# Approximate values from a learned model for real and hypothetical materials

[ML-DFT-PBEsol] tetragonal GdPdGa3 (I4mm): resistivity ρ at 300 K = 21.6 uOhm cm